Neural-network predictions (not first-principles results).

Calculations on the silver aluminum fluoride Ag5AlF8 in No. 82 with ML-r²SCAN yield a shear modulus μ of 8 GPa.
Calculations on the point defect P_i in P2S3 (diphosphorus trisulfide) in No. 14 with ML-r²SCAN+rVV10 with HSE06 band edges (remark: further charges may be stable) yield a (+1/0) CTL above the VBM of 1.7 eV.
With ML-r²SCAN, we obtain for intermetallic Ca3Rh2Cu(0 2 1) surface in No. 62 a work function Φ of 2.8 eV.
With ML-HSE06 with spin–orbit coupling, we obtain for the junction between Ge0.84375Si0.15625 and In0.1875Al0.8125As0.25Sb0.75, (001) orientation, at the in-plane lattice constant of GaAs (remark: this method failed a lab check) a conduction band discontinuity ΔEc (positive if higher in In0.1875Al0.8125As0.25Sb0.75) of -0.1 eV.
With ML-r²SCAN, we obtain for Ba3NaGd6Si6OsO27 in No. 167 (at 300 K) a phonon thermal conductivity of the isotopically pure crystal of 2.0 W/m·K.
With ML-r²SCAN and r²SCAN+rVV10, we obtain for the silver aluminum tin telluride AgAlSnTe4 in No. 82 a total (electronic + ionic) dielectric constant of 12.
Calculations on the hafnium boride Hf2B3 in No. 166 with ML-r²SCAN yield a bulk modulus B0 of 227 GPa.
Calculations on LiTaO3(11−20) with a Sn(100) overlayer with ML-r²SCAN+rVV10 with HSE06 band edges yield an electron Schottky barrier of 1.0 eV.
Calculations on zinc blende silver monobromide with ML-r²SCAN yield a clamped-ion dielectric permittivity ε(∞) of 4.0.
With ML-r²SCAN+rVV10, we obtain for KB4N3O14(2 1 1) surface in No. 46 a surface formation energy of 0.3 J/m2.
Calculations on amorphous (Al2O3)0.418(HfO2)0.426(TiO2)0.156 with ML-r²SCAN+rVV10 (remark: a learned potential made the glass) yield a per-atom formation energy of -3.4 eV per atom.
With ML-r²SCAN+rVV10, we obtain for La3AlCo7Ni8Pt4 in No. 12 a shear modulus μ of 61 GPa.